Machine-learning estimates, not calculations

crystal	symmetry	system	method	remark	(+1/+2) charge transition level below the CBM [eV]
beta-Si₃N₄	P6₃/m	Zn_Si–Si_N pair	ML-estimated HSE	shallow levels aren't counted	4.3